Estimates, from a fitted model

Students should remember that CaSi(PO4)2 has an ML-estimated static dielectric constant of 7.3.
entry: KYPdS3 | ML-estimated static permittivity | 11
Under ambient conditions, Fe2.69Ti0.31O4 has an ML-estimated static dielectric constant ε_s of 21.9.
Mg1.13Ga1.87O4 has an ML-estimated dielectric constant of 8.7.
props['AgBiSWO8']['ML-estimated static permittivity'] = '28'
The ML-estimated static dielectric constant associated with Cs2NaAs0.94P0.06O4 is 8.4.
The ML-estimated static dielectric constant ε(0) of Ba0.16MnO3Zn0.84 (Pnma, orthorhombic) (room temperature) is 39.2.